Task: estimate the ML-r²SCAN result for AgY (space group P6₃/mmc, no. 194).
Answer: density of states at the Fermi level with spin-orbit coupling 0.72 per eV per atom

Q: What does ML-r²SCAN give for MnRu₅Al₆ (space group Fd3̄m, no. 227)?
A: The density of states at the Fermi level with spin-orbit coupling is 0.377 per eV per atom.

Task: estimate the ML-r²SCAN result for LiHgPb₂ (space group P3̄m1, no. 164).
Answer: density of states at the Fermi level with spin-orbit coupling 0.390 per eV per atom

Task: estimate the ML-r²SCAN result for HfTiZnNi₈Au (space group Cm, no. 8).
Answer: density of states at the Fermi level with spin-orbit coupling 0.66 per eV per atom